Estimated by a model fitted to DFT

At the ML-predicted HSE06 hybrid DFT level, the S$_\text{O}$–Fe$_\text{i}$ complex in ferroelectric orthorhombic HfO$_2$ (remark: shallow levels aren't counted) shows a (3-/2-) level relative to the valence band maximum of 5.98 eV.
At the surrogate HSE06 hybrid DFT level, the La$_\text{Si}$–O$_\text{C}$ complex in zinc-blende SiC (remark: shallow levels aren't counted) shows a (0/+) level relative to the valence band maximum of 2.16 eV.